Properties predicted by machine learning for possibly hypothetical materials

When AlInO8Sc2 [P1] (at T = 300 K) is calculated with ML-r²SCAN+U, the lattice heat conductivity is 8.6 W/m·K.

When the Tl(0001)/WB(112) interface is calculated with ML-r²SCAN+rVV10 (remark: this method failed a lab check), the min(W_sep, 2γ_metal) is 0.94 J/m^2.

We ran ML-r²SCAN+rVV10 on Bi2O2Se(101) grown on GaAs(111)B, fit 3 and found that its shortest interfacial contact distance is 1.82 Å.

We ran ML-r²SCAN + SOC on Ca3TeO6 [R-3] and found that its spin splitting of the conduction band is 0.0 meV.

We ran ML-r²SCAN+rVV10 on K3Li3Po3Se2Si [Pnma] (at T = 300 K) and found that its median mean free path Λ of thermal energy carriers is 15.9 nm.

We ran ML-HSE06 hybrid DFT on BaF5Pd [P212121] and found that its clamped-ion polarisability is 9.9 Å³ per formula unit.

We ran ML-r2SCAN meta-GGA on CaCo12Mg2Sn18 [Fmmm] and found that its optical reflectivity R at 450 nm is 50.5 %.

When Ac21La3Bi2P7S15 [Immm] is calculated with ML-r²SCAN+rVV10, the v_l is 4.09 km/s.

We ran ML-r²SCAN+rVV10 shifted to the HSE06 gap on C11H12O7Se [P21/m] and found that its direct optical absorption onset E_onset at 1 μm⁻¹ is 4.42 eV.

We ran ML-r2SCAN meta-GGA on ScZrN2 [P4/mmm] and found that its F_vib(100 K) is 66.5 meV per atom.

We ran ML-r2SCAN meta-GGA on Au3Cd4K [P4/mmm] and found that its optical reflectivity R at 633 nm is 75.6 %.

We ran ML-r²SCAN+U on AsMgO3 [Cmcm] (at T = 300 K) and found that its median τ of heat-carrying phonons is 7.2 ps.

We ran ML-r²SCAN, against HSE06's band edges on interstitial Mg in HfO2 [Pca21] and found that its deepest defect level measured from the nearest band edge is 1.19 eV.

We ran ML-r²SCAN + SOC on AlBa2BiSe5 [Cmc21] and found that its CB spin-splitting coefficient α is 0.2485 eV Å.

We ran ML-r2SCAN meta-GGA on Ag3Se6Te8Ti9 [P63/mmc] and found that its average interband ε₂ between 800 and 2500 nm is 17.9.

When BaAu2GeSeS3 [P1] is calculated with ML-HSE06 hybrid DFT, the birefringence δ is 0.260.